Estimated by a model fitted to DFT

crystal & symmetry & system & theory & remark & result \\
\hline
α-Al2O3 & R-3c & Be_Al-Zr_Al complex & ML-HSE06 & shallow levels aren't counted & location of ε(+2/+1) above the valence band edge 0.49 eV \\
monoclinic HfO2 & - & nearest-neighbor pair of an extra, interstitial H atom and an extra, interstitial Co atom & ML-predicted HSE06 & shallow levels aren't counted & thermodynamic charge transition level (+4/+3) from the valence band 1.14 eV \\
SiC & P63mc & I migration by the vacancy mechanism, 4H, on Si's site, paired with a vacancy of Si, charge 0 & surrogate r2SCAN & - & migration enthalpy 4.63 eV \\